Estimated by a model fitted to DFT

Compound; Symmetry; Case; Method; Remark; Result
HfO2; Pca21; In on Hf's site next to Y on Hf's site; ML-predicted DFT-HSE06; shallow levels aren't counted; transition level above valence band (0/-2) 1.06 eV
fcc Pt; -; migration of the Na_Pt–V_Pt pair; ML-predicted DFT-r2SCAN; -; migration barrier 1.74 eV
zincblende GaAs; -; Hᵢ-Liᵢ; surrogate DFT-HSE06; -; binding energy (positive if they attract) (H_i(-1) + Li_i(+1) → H_i–Li_i(0)) 0.8 eV
B4 ZnO; -; Ge_Zn-Niᵢ; ML-estimated DFT-HSE06; -; binding energy (positive if they attract) (between neutral defects) 0.38 eV
diamond-cubic Ge; #227; La_Ge-Fᵢ; estimated DFT-HSE06; shallow levels aren't counted; transition level above valence band (-1/-2) 0.64 eV
alpha-Al₂O₃; -; La_Al-S_O; surrogate DFT-HSE06; -; binding energy (positive if they attract) (La_Al(0) + S_O(0) → La_Al–S_O(0)) 0.35 eV
quartz (SiO₂); #154; O_Si-P_Si; estimated DFT-HSE06; shallow levels aren't counted; transition level below conduction band (+2/+1) 6.78 eV
2H-MoS₂; #194; F_S-Se_S; surrogate DFT-HSE06; -; binding energy (positive if they attract) (F_S(-1) + Se_S(0) → F_S–Se_S(-1)) 0.11 eV
β-Ga2O3; C2/m; Ag on Ga's site next to La on Ga's site; surrogate DFT-HSE06; -; binding energy (positive if they attract) (Ag_Ga(-2) + La_Ga(0) → Ag_Ga–La_Ga(-2)) 0.19 eV
diamond cubic Si; Fd-3m; Ag on Si's site next to interstitial Li; ML-DFT-HSE06; -; binding energy (positive if they attract) (Ag_Si(-1) + Li_i(+1) → Ag_Si–Li_i(0)) 0.85 eV
anatase TiO2; I41/amd; Ba on Ti's site next to a vacancy of Ti; ML-estimated DFT-HSE06; shallow levels aren't counted; transition level above valence band (0/-2) 1.82 eV
ordered Hf₀.₅Zr₀.₅O₂; #7; P_Zr-Oᵢ, compositionally ordered alloy; ML-DFT-HSE06; shallow levels aren't counted; transition level above valence band (-3/-5) 5.24 eV
TaN; P-6m2; Mo migration by the vacancy mechanism, WC-type, on N's site, paired with a vacancy of N; ML-DFT-r2SCAN; -; migration barrier 4.79 eV
hexagonal BN; -; C_N-Si_B; estimated DFT-HSE06; -; binding energy (positive if they attract) (C_N(0) + Si_B(+1) → C_N–Si_B(+1)) 0.16 eV
beta-Si₃N₄; -; Cd_Si-Si_N; surrogate DFT-HSE06; -; binding energy (positive if they attract) (Cd_Si(-2) + Si_N(-1) → Cd_Si–Si_N(-3)) -0.61 eV
wurtzite GaN; -; Hf_Ga-O_N; estimated DFT-HSE06; -; binding energy (positive if they attract) (Hf_Ga(+1) + O_N(+1) → Hf_Ga–O_N(+2)) -0.52 eV
cubic Sc₂O₃; -; P_Sc-Se_O; ML-DFT-HSE06; shallow levels aren't counted; transition level above valence band (+2/0) 3.85 eV
rhombohedral LaAlO₃; -; Wᵢ diffusion, q = +6; ML-predicted DFT-r2SCAN; -; migration barrier 3.78 eV
tetragonal ZrO₂; -; Taᵢ diffusion, q = +3; ML-DFT-HSE06; -; migration barrier 2.25 eV
rutile SnO₂; -; C-on-O substitution paired with vanadium at an interstitial site; estimated DFT-HSE06; shallow levels aren't counted; transition level below conduction band (+1/-1) 0.03 eV
fluorite-type CaF₂; -; Sᵢ diffusion, q = +2; ML-DFT-HSE06; -; migration barrier 1.36 eV
MgO; Fm-3m; C on Mg's site next to P on Mg's site; ML-estimated DFT-HSE06; shallow levels aren't counted; transition level above valence band (0/-1) 4.87 eV
zincblende Si₀.₅Ge₀.₅; -; O_Ge-P_Ge, compositionally ordered alloy; ML-estimated DFT-HSE06; -; binding energy (positive if they attract) (between neutral defects) 0.84 eV
BAs; F-43m; Mo migration by the interstitial mechanism, zinc-blende, charge 0; estimated DFT-r2SCAN; -; migration barrier 2.49 eV
4H-SiC; -; Au_C-Hᵢ; ML-estimated DFT-HSE06; shallow levels aren't counted; transition level above valence band (+2/+1) 0.28 eV
ceria (CeO₂); #225; Crᵢ-Liᵢ; estimated DFT-HSE06; shallow levels aren't counted; transition level above valence band (+5/+4) 1.37 eV
ZnTe; #216; C_Te-N_Te; estimated DFT-HSE06; -; binding energy (positive if they attract) (Fermi level at mid-gap) -0.51 eV
w-AlN; -; Fe_Al-Mg_Al; ML-predicted DFT-HSE06; shallow levels aren't counted; transition level above valence band (+1/0) 0.17 eV
tungstenite (WS₂); #194; O-on-S substitution paired with vanadium at an interstitial site; surrogate DFT-HSE06; -; binding energy (positive if they attract) (O_S(0) + vanadium_i(0) → O_S–vanadium_i(0)) 0.19 eV
InGaZnO₄; #10; Sr_Zn-Y_In, compositionally ordered alloy; estimated DFT-HSE06; -; binding energy (positive if they attract) (between neutral defects) 0.03 eV
rutile GeO₂; -; migration of the In_Ge–V_Ge pair, q = -5; ML-predicted DFT-HSE06; -; migration barrier 2.6 eV
tetragonal SrTiO₃; #140; B_Ti-Y_Sr; estimated DFT-HSE06; -; binding energy (positive if they attract) (B_Ti(+1) + Y_Sr(+1) → B_Ti–Y_Sr(+2)) 0.01 eV